Compound & Space group & System & Theory & Remark & Result \\
\hline
orthorhombic Ni2Si (001) deposited on hexagonal ZrTe (11-20) & - & - & ML-r2SCAN+rVV10 & - & contact potential 1.13 eV \\
FePt3B2 & C2/m & - & ML-r2SCAN meta-GGA & - & absorption of a small sphere in water (400 to 700 nm) 15.7 μm²/μm³ \\
Tl4Y3ScS8 & R-3m & - & ML-r2SCAN meta-GGA & - & hole density of states mass 0.330 m_e \\
Ag2MgSiO4 & I-4 & antisite Ag on the Mg sublattice & ML-HSE06 hybrid DFT & further charges may be stable & transition level below conduction band (0/-1) 1.09 eV \\
CsRb3Ca2Mn3F15 & Cm & - & ML-r2SCAN+U & - & hole mass (along c) 8.1 m_e \\
ordered Sn1.5Ge3.5Ni & Cmmm & - & ML-r2SCAN meta-GGA & - & interband ε2 (5 eV) 6.77 \\
Sr4OCl6 & P63mc & - & ML-r2SCAN+rVV10 & - & vibrational free energy (100 K) 24.3 meV/atom \\
CdTiO3 & P212121 & - & ML-r2SCAN shifted to the HSE06 gap & - & onset of direct absorption at 10 per μm 4.60 eV \\
In3TaS4 & I-43m & - & ML-r2SCAN+rVV10 & - & universal anisotropy index 2.31 \\
Ce3Sc21V7Te16I & Pm & - & ML-r2SCAN+rVV10 & - & absorption of a small sphere in water (700 to 1350 nm) 6.07 μm²/μm³ \\
BO2F3 & C2/c & - & ML-r2SCAN+rVV10 and r2SCAN & - & highest polar longitudinal frequency 1727 cm-1 \\
Sr2LaTe3 & P-3m1 & - & ML-r2SCAN+rVV10 & - & estimated band gap with spin-orbit coupling 0.00 eV \\
BaSO4 & P21/c & - & ML-r2SCAN meta-GGA & - & vibrational free energy (298 K) 51 meV/atom \\
BaSn3S4 & Pm & - & ML-r2SCAN + spin-orbit coupling & - & r2SCAN gap with the coupling 0.94 eV \\
Sr4AcLaSb4 & P-6 & - & ML-vdW-DF-cx & - & states at Fermi level 0.576 per eV per atom \\
Sr4Nb2O9 & P-3m1 & - & ML-r2SCAN meta-GGA & - & mean sound speed 3.35 km/s \\
Li3AmO4 & I4/mmm & - & ML-r2SCAN meta-GGA & - & hole density of states mass 8.1 m_e \\
K3RbCr2P2 & Pm & - & ML-HSE06 hybrid DFT & - & estimated band gap with spin-orbit coupling 0.77 eV \\
Sr4PI4O3 & P1 & - & ML-r2SCAN+rVV10 & - & vibrational free energy (298 K) -32 meV/atom \\
CrTe6Br3 & R-3c & - & ML-HSE06 hybrid DFT & - & birefringence 0.814 \\
RuRh2Zn3 & Pmmm & - & ML-r2SCAN meta-GGA & - & elastic constant (C11) 277 GPa \\
Rh2UO6 & P4_2/mnm & - & ML-r2SCAN meta-GGA & - & isochoric specific heat at 298 K 0.314 J/(g K) \\
Tl8H12N8O5 & P-1 & - & ML-r2SCAN+rVV10 & - & distance to the next valence band 0.057 eV \\
Ag(AsF6)F & Imma & - & ML-r2SCAN shifted to the HSE06 gap & - & refractive index at 589 nm 1.72 \\
SnGeCO6 & P312 & - & ML-r2SCAN shifted to the HSE06 gap & - & refractive index at 589 nm (along c) 1.88 \\
Ta3W2Mo3 & Pmmm & - & ML-r2SCAN meta-GGA & - & states at Fermi level 0.463 per eV per atom \\
Ca2SmZn12Ni & Cmcm & - & ML-r2SCAN meta-GGA & - & volume 17.1 Å³ per atom \\
Ba2CaBi2 & Cmc2_1 & at 300 K & ML-r2SCAN+rVV10 & - & frequency below which heat is carried (90%) 60.5 cm-1 \\
CuC3H6S3I & R3 & - & ML-r2SCAN+rVV10 shifted to the HSE06 gap & - & Abbe number 14.2 \\
K4TlF5 & I4 & - & ML-r2SCAN meta-GGA & - & estimated least direct gap 5.01 eV \\
glassy (In2O3)0.361(TeO2)0.571(GeO2)0.068 & - & - & ML-r2SCAN with HSE06's shift & a learned potential made the glass; this method failed a lab check & refractive index at 633 nm 2.086 \\
LaCrMnGe2 & I-4m2 & - & ML-r2SCAN meta-GGA & - & resistivity times mean free path along best axis 42.6 ×10⁻¹⁶ Ω m² \\